Machine-learning estimates, not calculations

[ML-predicted HSE06] polar orthorhombic HfO2, lanthanum at a hafnium site paired with lutetium on the hafnium site: binding energy evaluated at mid-gap = -0.13 eV
[ML-HSE06] rutile GeO2, nearest-neighbor pair of a tellurium atom occupying an oxygen site and sulfur in place of one oxygen atom: fixed-charge binding energy (q = 0) = 0.41 eV
[estimated HSE06] wurtzite ZnO [P63mc], complex of a Be_i interstitial and a Be_i interstitial: binding energy for all-neutral constituents = -0.51 eV
[ML-HSE06] hexagonal La2O3, Ti-on-La substitution directly beside interstitial Li: binding energy (positive if they attract) (between neutral defects) = 1.17 eV
[estimated HSE06] diamond-cubic Ge [Fd-3m], Sn_Ge-Na_i complex: binding energy, neutral complex from neutral partners = 0.04 eV
[ML-predicted HSE06] cubic BN, single Fe interstitial in the first coordination shell of the K_B substitutional defect: association energy for K_B(0) + Fe_i(+2) → K_B–Fe_i(+2) = 1.98 eV
[ML-predicted HSE06] zinc-blende SiC, Fe_C-V_C pair: energy released by the reaction Fe_C(0) + v_C(0) → Fe_C–v_C(0) = 2.23 eV
[ML-estimated hybrid DFT (HSE06)] 2H-WSe2 [P63/mmc], Ca on W's site next to interstitial vanadium (V, which isn't a vacancy): binding energy of the complex for Ca(W)^3- + vanadium(i)^+ -> (Ca(W)–vanadium(i))^2- (> 0 is attractive) = 1.89 eV
[surrogate HSE06] zinc-blende GaAs [F-43m], 1NN complex of one Cl atom in an interstitial position with the Se_As substitutional defect: neutral complex dissociation energy = 1.24 eV
[ML-predicted HSE06] diamond, Cl occupying one C site and Si occupying one C site on neighbouring sites: binding energy with pair and constituents neutral = 0.44 eV
[ML-HSE06] bixbyite In2O3 [Ia-3], Br_O-Mo_In complex: pair binding energy for a Fermi level at mid-gap = -1.16 eV
[ML-predicted HSE06] wurtzite GaN, nearest-neighbour configuration of Zn occupying one Ga site and substitutional Lu on the Ga site: binding energy (positive if they attract) (Lu_Ga(0) + Zn_Ga(0) → Lu_Ga–Zn_Ga(0)) = 0.11 eV
[ML-predicted HSE06] monoclinic ZrO2 [P21/c], substitutional Hf on the Zr sublattice paired with Na at a Zr site: energy released by the reaction Hf_Zr(0) + Na_Zr(-3) → Hf_Zr–Na_Zr(-3) = 0.04 eV
[ML-HSE06] diamond cubic Si [Fd-3m], Cl on Si's site next to Se on Si's site: pair binding energy (Cl_Si(+1) + Se_Si(+1) → Cl_Si–Se_Si(+2)) = 2.07 eV
[estimated HSE06] 2H-WS2 [P63/mmc], 1NN complex of the O_i defect with the V_W defect: energy gain upon v_W(-2) + O_i(0) → v_W–O_i(-2) = 1.07 eV
[estimated HSE06] zinc-blende BAs, N_As-Si_B complex: binding energy (attraction positive) for N_As(-1) + Si_B(+1) + e⁻ → N_As–Si_B(-1) = 1.51 eV
[ML-HSE06] ZnTe [F-43m], Sr at a Zn site paired with a H interstitial: binding energy of the complex formed via Sr_Zn(0) + H_i(+1) → Sr_Zn–H_i(+1) = 0.28 eV
[ML-HSE06] corundum (Al2O3), N_O-W_Al complex: defect-pair binding energy for N_O(-1) + W_Al(-1) → N_O–W_Al(-2) = -0.04 eV
[ML-predicted HSE06] Hf0.5Zr0.5O2 in hafnia's polar orthorhombic form, with Hf and Zr in alternate (001) planes, complex of substitutional germanium on the zirconium sublattice and nitrogen on the oxygen site: energy lowering upon pairing, Ge_Zr(0) + N_O(+5) → Ge_Zr–N_O(+5) = 1.89 eV
[ML-estimated HSE06] InGaZnO4 [P2/m], Al-on-In substitution with K substituting for Ga as its nearest neighbour, an ordered alloy: binding energy of the complex formed via Al_In(0) + K_Ga(+1) → Al_In–K_Ga(+1) = 0.8 eV
[ML-estimated HSE06] rhombohedral perovskite LaAlO3, Zn on Al's site next to interstitial H: binding energy with the Fermi level at the valence band's top = 0.08 eV
[ML-predicted HSE06] cubic Y2O3 [Ia-3], Cl on O's site next to a vacancy of O: fixed-charge binding energy for Cl_O(+1) + v_O(+2) → Cl_O–v_O(+3) = 0 eV
[ML-estimated HSE06] ZrSiO4 [I41/amd], Mo on Zr's site next to W on Zr's site: binding energy (positive if they attract) (Mo_Zr(-1) + W_Zr(0) → Mo_Zr–W_Zr(-1)) = 0.34 eV
[ML-estimated HSE06] sinoite (Si2N2O), Be_Si-Ge_Si pair: binding energy (positive if they attract) (Be_Si(0) + Ge_Si(0) → Be_Si–Ge_Si(0)) = 0.27 eV
[ML-predicted HSE06] wurtzite BeO, Hf on Be's site next to interstitial H: binding energy (positive if they attract) (between neutral defects) = 4.3 eV
[ML-HSE06] litharge-type SnO, C on the Sn site paired with Si replacing an O atom: binding energy associated with C_Sn(0) + Si_O(+4) → C_Sn–Si_O(+4) = 2.38 eV
[estimated HSE06] bixbyite Sc2O3, 1NN complex of the C_i defect with a vacant O site: binding energy for v_O(+2) + C_i(+4) → v_O–C_i(+6) = -1.91 eV
[ML-estimated HSE06] zinc-blende CdTe, Sc_Cd-Te_Cd pair: E_B (neutral) = 0.12 eV
[estimated HSE06] cuprite Cu2O, nearest-neighbor pair of substitutional Zn on the Cu sublattice and S replacing an O atom: binding energy with the Fermi level at the valence band's top = 0.07 eV
[ML-predicted HSE06] rutile SnO2, complex of one La atom in place of a host Sn atom and Ca occupying one Sn site at nearest-neighbour separation: binding energy (positive if they attract) (between neutral defects) = 1.4 eV
[estimated HSE06] MgO [Fm-3m], nearest-neighbor pair of Y substituting for Mg and a Ni atom occupying a Mg site: reaction energy gain for Ni_Mg(-2) + Y_Mg(+1) → Ni_Mg–Y_Mg(-1) = 1.14 eV
[ML-estimated HSE06] alpha-quartz SiO2 [P3221], interstitial F atom in the first coordination shell of one K atom in an interstitial position: energy gain upon F_i(0) + K_i(+1) → F_i–K_i(+1) = 0.4 eV